Estimated by a model fitted to DFT

crystal; symmetry; system; theory; remark; result
cubic Sc2O3; Ia-3; Sb on Sc's site next to interstitial H; estimated HSE06; shallow levels aren't counted; (+3/+1) level measured from the valence band maximum 2.89 eV
monoclinic HfO2; -; W on Hf's site next to W on Hf's site; surrogate HSE06; shallow levels aren't counted; E(-1/-2) − E_VBM 5.05 eV
diamond cubic Si; Fd-3m; 1NN complex of a single Bi atom replacing Si with one Na atom in an interstitial position; ML-estimated HSE06; shallow levels aren't counted; +1/0 ionization level above the VBM 0.95 eV
monoclinic ZrO2; P21/c; In on Zr's site next to interstitial vanadium (V, which isn't a vacancy); surrogate HSE06; shallow levels aren't counted; ε(-2/-3) − E_v 5.16 eV
wurtzite AlN; -; As_N-Zr_Al pair; ML-HSE06; shallow levels aren't counted; transition level for +3/+2 relative to the VBM 0.32 eV
theta-Al2O3; C2/m; Nb on the Al sublattice immediately neighbouring the Nb_Al substitutional defect; surrogate HSE06; shallow levels aren't counted; thermodynamic charge transition level (+2/+1) from the valence band 3.58 eV
h-BN; -; Zn on B's site next to a vacancy of B; surrogate HSE06; shallow levels aren't counted; ε(0/-1) referenced to the valence band edge 2.24 eV
tetragonal SrTiO3; -; As atom occupying a Sr site paired with a Sc_Ti substitution; surrogate HSE06; shallow levels aren't counted; 0/-2 level relative to the VBM 2.82 eV
4H-SiC; -; nitrogen atom at an interstitial site beside a fluorine interstitial; ML-HSE06; shallow levels aren't counted; transition level above valence band (-1/-2) 2.37 eV
SiGe, ordered as zinc blende (the real alloy is random); -; substitutional Au on the Ge site in the first coordination shell of substitutional B on the Ge site; ML-predicted HSE06; shallow levels aren't counted; +1/0 level relative to the VBM 0.02 eV
beta-Ga2O3; -; one Sb atom in place of a host Ga atom in the first coordination shell of the N_i defect; ML-predicted HSE06; shallow levels aren't counted; +1/-1 level relative to the VBM 3.79 eV
Hf0.5Zr0.5O2 in hafnia's polar orthorhombic form, with Hf and Zr in alternate (001) planes; -; one Lu atom in place of a host Zr atom immediately neighbouring the Ta-on-Hf substitution; ML-estimated HSE06; shallow levels aren't counted; thermodynamic charge transition level (-1/-2) from the valence band 5.23 eV
quartz (SiO2); P3221; O on Si's site next to Y on Si's site; ML-predicted HSE06; shallow levels aren't counted; E(0/-1) − E_VBM 2.91 eV